- amorphous Si-Al-Ti-O (cation ratio Si:Al:Ti = 74:21:5): an ML model of a learned potential dens. 2.27 g/cm^3
- amorphous Si$_{34}$Sc$_{4.2}$O$_{37.1}$N$_{24.7}$: an ML model of a learned potential dens. 2.73 g/cm^3
- amorphous Ni50Al37Sc13 oxide: an ML model of a learned potential dens. 3.58 g/cm^3
- amorphous germanium-arsenic-antimony-tellurium (64 at.% Ge, 8 at.% As, 10 at.% Sb and 18 at.% Te): an ML model of a learned potential dens. 5.21 g/cm^3
- amorphous Si-Ge-Ta-O (cation ratio Si:Ge:Ta = 50:36:14): an ML model of a learned potential dens. 3.22 g/cm^3
- amorphous As40Sb15S45: an ML model of a learned potential dens. 3.71 g/cm^3
- amorphous Sr-Si-Al-O (cation ratio Sr:Si:Al = 45:35:20): an ML model of a learned potential dens. 3.51 g/cm^3
- amorphous germanium-silicon-tellurium-selenium (17 at.% Ge, 11 at.% Si, 59 at.% Te and 13 at.% Se): an ML model of a learned potential dens. 4.77 g/cm^3
- amorphous Si$_{26.8}$Al$_{9.4}$O$_{56.2}$N$_{7.7}$: an ML model of a learned potential dens. 2.44 g/cm^3
- amorphous silicon-arsenic-selenium (47 at.% Si, 21 at.% As and 32 at.% Se): an ML model of a learned potential dens. 3.43 g/cm^3
- amorphous germanium-silicon-tellurium-selenium (18 at.% Ge, 20 at.% Si, 29 at.% Te and 33 at.% Se): an ML model of a learned potential dens. 4.10 g/cm^3
- amorphous Si51Y36Ta13 oxide: an ML model of a learned potential dens. 4.13 g/cm^3